Surrogate-model predictions

ML-predicted r²SCAN+rVV10 predicts that monoclinic scandium disilicate (110) covered by trigonal SrMg2N2 (0001) has a separation work of 1 J m⁻².
ML-predicted r²SCAN+rVV10 predicts that chalcopyrite-type CuPN2 (101) covered by cubic SnF3 (100) has a separation work of 0.8 J m⁻².
ML-predicted r²SCAN+rVV10 gives I4/mcm W5Si3(110) on Fm-3m Mg2Sn(111) (remark: this method failed a lab check: work of separation) a separation work of 1.8 J m⁻².
ML-predicted r²SCAN+rVV10 gives cubic MgAu (110) covered by cubic LaRh2 (100) a separation work of 2.5 J m⁻².
ML-predicted r²SCAN+rVV10 gives orthorhombic Zr3AlN (001) covered by hexagonal vanadium aluminum carbide (0001) a separation work of 3.9 J m⁻².
ML-predicted r²SCAN+rVV10 predicts that lead (001) on top of tantalum monoboride (111) (CrB structure) (remark: this method has passed no lab check, and failed one on pairs that react) has an ideal work of separation (W_sep) of 1.8 J m⁻².
ML-predicted r²SCAN+rVV10 gives orthorhombic distrontium silicide (100) covered by orthorhombic magnesium silicon nitride (010) a separation work of 1.2 J m⁻².
ML-predicted r²SCAN+rVV10 predicts that cubic Laves phase HfMo2 (110) covered by hexagonal Ti2InN (0001) has a separation work of 4.4 J m⁻².
ML-predicted r²SCAN+rVV10 predicts that P63/m PrBr3(10-10) on P-3m1 CaMg2Sb2(0001) has a separation work of 0.3 J m⁻².
ML-predicted r²SCAN+rVV10 predicts that β-PbF2 (110) covered by L21 Co2MnSn (110) (remark: this method failed a lab check: work of separation) has a separation work of 1.1 J m⁻².
ML-predicted r²SCAN+rVV10 predicts that AgMg (110) on top of gallium oxide (0001) (corundum structure) (remark: this method failed a lab check: a work of adhesion's change between two substrates) has an ideal work of separation (W_sep) of 2.2 J m⁻².
ML-predicted r²SCAN+rVV10 predicts that hcp osmium (0001) covered by orthorhombic LaRh (010) has a separation work of 3.1 J m⁻².